| Formula | Symmetry | Case | Theory | Remark | Result |
|---|---|---|---|---|---|
| AgAuIn2S4 | I-4 | neutral S vacancy | ML-r²SCAN+rVV10 | - | net magnetic moment of the vacancy supercell relative to the pristine supercell 0.001 μ_B |
| trigonal PdNb3F7 | P3m1 | - | ML-r²SCAN+rVV10 shifted to the HSE06 gap | - | RI at 589 nm (along c) 2.50 |
| monoclinic Gd3PrGe4O14 | P2_1 | - | ML-r2SCAN meta-GGA | 4f moments left out | ferromagnetic stabilization energy relative to the lowest competing magnetic order -1 meV per magnetic atom |
| orthorhombic Cu2SiSeO2 | Imm2 | - | ML-r2SCAN meta-GGA | - | average longitudinal optical (LO) phonon energy 43.0 meV |
| Ca2IrPd3Ge4 | P-4m2 | - | ML-r2SCAN meta-GGA | - | resistivity scaling figure of merit ρλ for the best axis 11.8 ×10⁻¹⁶ Ω m² |
| orthorhombic ScCsO2 | Pbca | - | ML-r²SCAN+rVV10 | - | largest gap in the vibrational density of states (VDOS) 68 1/cm |
| tetragonal SnMnRb2Te4 | I-42m | - | ML-r²SCAN+rVV10 shifted to the HSE06 gap | - | n(0) 2.58 |
| tetragonal PdYLiGe2 | I-4m2 | - | ML-r2SCAN meta-GGA | - | Im ε_inter at ħω = 3 eV 11.8 |
| orthorhombic Ta4IrRhBa2 | Amm2 | - | ML-r2SCAN meta-GGA | - | Im ε_inter at ħω = 1.5 eV 20.2 |
| orthorhombic ZrBi2S5 | Pnma | - | ML-r2SCAN meta-GGA | - | zero-point energy 32.9 meV atom⁻¹ |
| rhombohedral HgB2S4 | R-3c | - | ML-r²SCAN + SOC | - | spin-splitting coefficient α for conduction electrons 0.0000 eV Å |
| trigonal FeMg2BaH8 | P-3m1 | - | ML-r2SCAN meta-GGA | - | highest polar LO phonon frequency 1768 1/cm |